Properties predicted by machine learning for materials that may not exist (not first-principles results)

[ML-r2SCAN+rVV10] Y₂SrSi₃O₁₀ (C2): CB1–CB2 separation = 0.95 eV
[ML-r2SCAN+rVV10] Rb6CdBr6Cl2 (P3221): CB1–CB2 separation = 1.24 eV
[ML-r²SCAN] ScPSe (P2₁/c): CB1–CB2 separation = 0.19 eV
[ML-r2SCAN+rVV10] TiAg₂Tl₂S₄ (C222): CB1–CB2 separation = 0.26 eV
[ML-r²SCAN] W₄BiNa₅O₁₆ (I4₁/a): CB1–CB2 separation = 0.02 eV
[ML-r²SCAN] LiY(CN2)2 (P1): CB1–CB2 separation = 0.54 eV
[ML-r2SCAN+rVV10] CsRb4NaTaNbS8 (Cm): CB1–CB2 separation = 0.07 eV
[ML-r²SCAN] lithium metagermanate (P2₁/c): CB1–CB2 separation = 1.30 eV
[ML-r2SCAN+rVV10] Ag₂Ba₂SbAs (P6̄m2): CB1–CB2 separation = 0.12 eV
[ML-r2SCAN+rVV10] Nb₂TaRb₉Te₃Se₉ (R3m): CB1–CB2 separation = 0.01 eV
[ML-r2SCAN+rVV10] C₄H₇Cl₃O₅S (Ima2): CB1–CB2 separation = 0.01 eV
[ML-r2SCAN+rVV10] Cs₂PoTe₂Pt (R3c): CB1–CB2 separation = 0.91 eV
[ML-r²SCAN] ScHoS₃ (Pnma): CB1–CB2 separation = 0.03 eV
[ML-r²SCAN] Re₃FrO₆F₁₀ (Pnma): CB1–CB2 separation = 0.00 eV
[ML-r²SCAN] Al₂WO₁₀Se₂ (Pnma): CB1–CB2 separation = 0.00 eV
[ML-r2SCAN+rVV10] C7H7AgO3Mo (P21/c): CB1–CB2 separation = 0.00 eV
[ML-r2SCAN+rVV10] Ga₃K₂Ge₂P₁₆ (I4₁): CB1–CB2 separation = 0.12 eV
[ML-r²SCAN] AlMgTeS (Cc): CB1–CB2 separation = 0.44 eV
[ML-r²SCAN] InTa(AsO4)2 (C2/m): CB1–CB2 separation = 0.44 eV
[ML-r²SCAN] K3HoSi2O7 (P63/mcm): CB1–CB2 separation = 0.58 eV
[ML-r2SCAN+rVV10] Na6CdF6I2 (Fm-3m): CB1–CB2 separation = 2.57 eV
[ML-r²SCAN] Zr₄MnP₆PbO₂₆ (P1̄): CB1–CB2 separation = 0.08 eV
[ML-r²SCAN] Ca2Si5N8 (P21): CB1–CB2 separation = 0.21 eV
[ML-r2SCAN+rVV10] K3InAs2 (P-1): CB1–CB2 separation = 1.02 eV